Estimated by a model fitted to DFT

At the ML-estimated r²SCAN+rVV10 level, Fd-3m C(100) on Pnma GeS(100) shows a work of separation W_sep of 2.71 J m-2.

At the ML-estimated r²SCAN+rVV10 level, an orthorhombic Si2N2O(110)/cubic Bi2Sn2O7(110) junction shows a work of separation W_sep of 1.54 J m-2.

According to ML-estimated r²SCAN+rVV10, a tetragonal CuBSe2(110)/orthorhombic Ca2Si(001) junction has a work of separation W_sep of 1.32 J m-2.

According to ML-estimated r²SCAN+rVV10, P63/mmc Ti2AlC(0001) on Fm-3m LiCl(100) (remark: this method failed a lab check: work of separation) has a work of separation W_sep of 0.76 J m-2.

At the ML-estimated r²SCAN+rVV10 level, Pm-3m HfIr3(100) on P-3m1 Sc2C(0001) shows a work of separation W_sep of 5.17 J m-2.

According to ML-estimated r²SCAN+rVV10, a rhombohedral RbDyO2(0001)/cubic Cs2GeF6(110) junction has a work of separation W_sep of 0.29 J m-2.

At the ML-estimated r²SCAN+rVV10 level, P21/c MoO2(10-1) on R-3m CaCN2(01-12) (remark: this method failed a lab check: work of separation) shows a work of separation W_sep of 0.84 J m-2.

According to ML-estimated r²SCAN+rVV10, a cubic RuAl(111)/cubic YMg(110) junction has a work of separation W_sep of 3.79 J m-2.

At the ML-estimated r²SCAN+rVV10 level, a hexagonal Ti(0001)/tetragonal NbPd3(001) junction shows a work of separation W_sep of 5.11 J m-2.

According to ML-estimated r²SCAN+rVV10, a cubic Si(111)/hexagonal GaN(0001)B junction has a work of separation W_sep of 2.78 J m-2.

According to ML-estimated r²SCAN+rVV10, a face-centered cubic Pd(110)/trigonal AgScSe2(0001) junction (remark: this method failed a lab check: work of separation) has a work of separation W_sep of 1.96 J m-2.

According to ML-estimated r²SCAN+rVV10, a tetragonal Hf5Te4(110)/hexagonal Ho(10-10) junction has a work of separation W_sep of 1.75 J m-2.